Estimates, from a fitted model

For each compound: ML-estimated band gap [eV]; ML-estimated volume per atom [Å³ per atom]; ML-estimated enthalpy of formation from the elements [eV/atom]; ML-estimated highest phonon frequency [cm^-1]
NiGa1.4Al0.6S4, 1.53 19.11 -0.93 521
Ag2BaSiSe4 (I-42m), 1.78 25.8 -0.90 405
BaSb0.54Ta1.46V2O11, 2.37 15.48 -2.72 1015
Ag2Ga2SiSe6, 2.33 23.9 -0.56 430
FeSBr, 1.67 22.1 -0.63 428
Al0.05Ga0.95As, 1.48 22.7 -0.42 333
AgGaCdTe3 (Cmcm), 1.21 31.0 -0.36 205
Cs2SnBr3.81Cl2.19, 3.46 34.1 -1.60 275
Ga2Sr3P4, 1.61 25.0 -1.00 349
TaGaBa4O8, 4.11 16.01 -3.08 735
N3Nb0.7Ta0.3Zr, 1.50 11.13 -1.42 806
Ga0.05Al0.95As0.556Sb0.444, 1.62 25.3 -0.42 377
Al0.69B0.31Sb, 1.18 25.2 -0.06 547
DyV0.8Nb1.2BiO8 (I4_1/amd), 2.82 13.77 -2.68 891
Mo2Ho3Tb3Li4O17, 2.97 12.16 -3.07 801
Eu2Mn0.97Zn0.03Ge2S6O, 2.40 23.0 -1.46 582
RuGa2K2S6, 1.70 24.3 -1.02 434
FeIn4P4S, 0.91 22.8 -0.39 377
Ta3I8, 0.55 33.6 -0.53 224
SnRuI3Br2, 1.32 34.9 -0.46 245
Cu2VO7P, 2.50 11.80 -1.87 1204
SmRbP2Se6 (P2_1), 2.09 27.8 -0.97 447
Ta5ErO14, 4.39 12.21 -3.23 944
LiSbS1.6Se0.4, 1.28 21.7 -0.75 363
Sn3MgNa2S8 (P2_1/c), 2.15 23.3 -0.89 380
AuLi5S3I2, 2.46 21.7 -1.11 459
Hf0.99Zr0.01O2, 5.70 11.42 -3.92 770
GaIn3S6, 2.55 23.4 -0.83 389
Na4Ge3Al6O17 (Cc), 5.69 12.64 -2.77 940
Se6CoSb2 (P-62m), 0.75 23.9 -0.25 262
In2SiCu2Se6, 1.51 23.8 -0.54 427
Al2FeS4 (Pnma), 1.90 18.73 -1.14 505